Predictions of a model fitted to DFT:

At the ML-r2SCAN+rVV10 with HSE06 band edges level, a Ti (0001) contact to NaInS2 (10-14) (remark: this method failed a lab check) shows an electron barrier of 0.16 eV.
At the ML-r2SCAN+rVV10 with HSE06 band edges level, a Cu2GeTe3 (121) contact to Y2Ge2O7 (001) (remark: this method failed a lab check) shows an electron barrier of 1.96 eV.
At the ML-r2SCAN+rVV10 with HSE06 band edges level, a Ti9Se2 (010) contact to rhombohedral Al2O3 (0001) (remark: this method failed a lab check) shows an electron barrier of 3.96 eV.
According to ML-r2SCAN+rVV10 with HSE06 band edges, a CuS2 (110) contact to hexagonal Si3N4 (0001) (remark: this method failed a lab check) has an electron barrier of 4.89 eV.
According to ML-r2SCAN+rVV10 with HSE06 band edges, a Ti2InN (10-10) contact to Cu2ZnGeSe4 (001) (remark: this method failed a lab check) has an electron barrier of 0.24 eV.
At the ML-r2SCAN+rVV10 with HSE06 band edges level, a Cr3C (010) contact to hexagonal CdSe (11-20), fit 4 (remark: this method failed a lab check) shows an electron barrier of -0.30 eV.
According to ML-r2SCAN+rVV10 with HSE06 band edges, a Ti2N (111) contact to SrCd2As2 (0001) [P-3m1] (remark: this method failed a lab check) has an electron barrier of 0.06 eV.
At the ML-r2SCAN+rVV10 with HSE06 band edges level, a Nb5Se4 (110) contact to GaSb (100) (remark: this method failed a lab check) shows an electron barrier of 0.65 eV.
At the ML-r2SCAN+rVV10 with HSE06 band edges level, P63/mmc NbSe2(0001) on Fm-3m NaCl(100), fit 3 (remark: this method failed a lab check) shows an electron barrier of 4.72 eV.
According to ML-r2SCAN+rVV10 with HSE06 band edges, a SrTl (100) contact to BaI2 (001) (remark: this method failed a lab check) has an electron barrier of 0.75 eV.
According to ML-r2SCAN+rVV10 with HSE06 band edges, a Cu6Sn5 (100) contact to ZrSiO4 (110) (remark: this method failed a lab check) has an electron barrier of 1.64 eV.
At the ML-r2SCAN+rVV10 with HSE06 band edges level, a Ta3B2 (100) contact to AgInTe2 (001) (remark: this method failed a lab check) shows an electron barrier of 0.35 eV.
At the ML-r2SCAN+rVV10 with HSE06 band edges level, a SrNb4O6 (001) contact to GdNbO4 (110) (remark: this method failed a lab check; 4f levels left out) shows an electron barrier of 1.22 eV.
At the ML-r2SCAN+rVV10 with HSE06 band edges level, a Co2AlSi2 (01-11) contact to hexagonal MoS2 (0001), fit 2 (remark: this method failed a lab check) shows an electron barrier of 0.54 eV.
According to ML-r2SCAN+rVV10 with HSE06 band edges, Fm-3m TiC(100) on C2/c BeP2(110) (remark: this method failed a lab check) has an electron barrier of 0.67 eV.
According to ML-r2SCAN+rVV10 with HSE06 band edges, a NbSe2 (0001) contact to La2Zr2O7 (110) (remark: this method failed a lab check) has an electron barrier of 4.17 eV.
According to ML-r2SCAN+rVV10 with HSE06 band edges, a Pt (111) contact to Ta3N5 (001), fit 2 (remark: this method failed a lab check) has an electron barrier of 0.91 eV.
According to ML-r2SCAN+rVV10 with HSE06 band edges, a cubic TaN (100) contact to AlInN2 (100) [wurtzite (11-20)], fit 2 (remark: this method failed a lab check) has an electron barrier of 0.41 eV.
At the ML-r2SCAN+rVV10 with HSE06 band edges level, a TaS3 (10-2) contact to In2O3 (110) (remark: this method failed a lab check) shows an electron barrier of 0.31 eV.
According to ML-r2SCAN+rVV10 with HSE06 band edges, a WP2 (010) contact to KLaO2 (0001) (remark: this method failed a lab check) has an electron barrier of 4.30 eV.
At the ML-r2SCAN+rVV10 with HSE06 band edges level, P6/mmm LaGa2(10-12) on Pnma YAlO3(001) (remark: this method failed a lab check) shows an electron barrier of 2.94 eV.
According to ML-r2SCAN+rVV10 with HSE06 band edges, a CrB (010) contact to Te (10-10) (remark: this method failed a lab check) has an electron barrier of 0.24 eV.
According to ML-r2SCAN+rVV10 with HSE06 band edges, an YB12 (110) contact to ScAlN2 (010) [wurtzite (10-10)] (remark: this method failed a lab check) has an electron barrier of 1.62 eV.
According to ML-r2SCAN+rVV10 with HSE06 band edges, a Cu (111) contact to LiCl (100) (remark: this method failed a lab check) has an electron barrier of 3.91 eV.